Properties predicted by machine learning for real and hypothetical materials (not calculations):

Li2Mg3AgPt2 in Imm2 by ML-r²SCAN -> mean phonon frequency 201 cm-1
SrV2O2F8 in P-1 by ML-r2SCAN+rVV10 -> mean phonon frequency 337 cm-1
Li6Zn13O16 in P-43n by ML-r²SCAN -> mean phonon frequency 343 cm-1
Sr₅P₂O₂ in Ima2, #46 by ML-r2SCAN+rVV10 -> mean phonon frequency 181 cm-1
NiZrWN₄ in P4₁22, #91 by ML-r²SCAN -> mean phonon frequency 383 cm-1
SnMo₂O₈ in P2₁/c, #14 by ML-r²SCAN -> mean phonon frequency 407 cm-1
LuMnGe in P-62m by ML-r²SCAN -> mean phonon frequency 147 cm-1
Ba₂Hf₇O₁₆ in R3̄, #148 by ML-r²SCAN -> mean phonon frequency 337 cm-1
strontium orthotitanate in P2₁/c, #14 by ML-r²SCAN -> mean phonon frequency 314 cm-1
Sr₂₃PbHf₄O₃₂ in C2, #5 by ML-r²SCAN -> mean phonon frequency 249 cm-1
ScMoN3 in R3c by ML-r²SCAN -> mean phonon frequency 393 cm-1
GaTi₃P in P4/nmm, #129 by ML-r²SCAN -> mean phonon frequency 231 cm-1
Rb₂P₂S₆ in Immm, #71 by ML-r²SCAN -> mean phonon frequency 233 cm-1
Ba₂SrCa₃Zn₃P₆ in Cmc2₁, #36 by ML-r2SCAN+rVV10 -> mean phonon frequency 175 cm-1
Sr2Nb2O7 in P21/m by ML-r²SCAN -> mean phonon frequency 334 cm-1
KAl11O16(OH)2 in R-3m by ML-r²SCAN -> mean phonon frequency 566 cm-1